Estimated by a model fitted to DFT

ML-estimated HSE06 run on monoclinic HfO2, F on O's site next to I on O's site finished: binding energy of the complex formed via F_O(+1) + I_O(+3) → F_O–I_O(+4) = -0.25 eV
estimated HSE06 run on 4H-SiC, Li on the C sublattice as a nearest neighbour of an extra F atom between lattice sites finished: binding energy (positive if they attract) (Fermi level at mid-gap) = 2.07 eV